* Hf0.9Mg0.1O1.9/1L MoSe2 interface: ML-r2SCAN with hybrid band edges (remark: a learned potential made the glass; this method failed a lab check) electron barrier from MoSe2 into Hf0.9Mg0.1O1.9 2.06 eV
* Ti0.6Nb0.4O2.2/InSb interface: ML-r2SCAN with hybrid band edges (remark: a learned potential made the glass; this method failed a lab check) electron barrier from InSb into Ti0.6Nb0.4O2.2 1.74 eV
* Al2Ti2O7/Ga2AsSb interface: ML-r2SCAN with hybrid band edges (remark: a learned potential made the glass; this method failed a lab check) electron barrier from Ga2AsSb into Al2Ti2O7 1.49 eV
* amorphous Zr0.6Yb0.4O1.8 on 4H-SiC: ML-r2SCAN with hybrid band edges (remark: a learned potential made the glass; this method failed a lab check) electron barrier from 4H-SiC into Zr0.6Yb0.4O1.8 0.43 eV
* Si0.6Ga0.4O1.8/InGaAs2 interface: ML-r2SCAN with hybrid band edges (remark: a learned potential made the glass; this method failed a lab check) electron barrier from InGaAs2 into Si0.6Ga0.4O1.8 2.86 eV
* Hf0.8Al0.2O1.9/3C-SiC interface: ML-r2SCAN with hybrid band edges (remark: a learned potential made the glass; this method failed a lab check) electron barrier from 3C-SiC into Hf0.8Al0.2O1.9 2.48 eV
* Si0.9P0.1O2.05/4H-SiC interface: ML-r2SCAN with hybrid band edges (remark: a learned potential made the glass; this method failed a lab check) electron barrier from 4H-SiC into Si0.9P0.1O2.05 3.33 eV
* amorphous Al0.8Ba0.2O1.4 on GaN: ML-r2SCAN with hybrid band edges (remark: a learned potential made the glass; this method failed a lab check) electron barrier from GaN into Al0.8Ba0.2O1.4 2.39 eV
* Si0.6Sn0.4O1.45N0.36/GaN interface: ML-r2SCAN with hybrid band edges (remark: a learned potential made the glass; this method failed a lab check) electron barrier from GaN into Si0.6Sn0.4O1.45N0.36 1.04 eV
* amorphous Zr0.6Pr0.4O1.8 on InAs: ML-r2SCAN with hybrid band edges (remark: a learned potential made the glass; this method failed a lab check; 4f levels left out) electron barrier from InAs into Zr0.6Pr0.4O1.8 3.13 eV
* amorphous Zr0.9Ta0.1O2.05 on Si: ML-r2SCAN with hybrid band edges (remark: a learned potential made the glass; this method failed a lab check) electron barrier from Si into Zr0.9Ta0.1O2.05 1.03 eV
* Al0.8Sc0.2O1.5/SiGe3 interface: ML-r2SCAN with hybrid band edges (remark: a learned potential made the glass; this method failed a lab check) electron barrier from SiGe3 into Al0.8Sc0.2O1.5 2.56 eV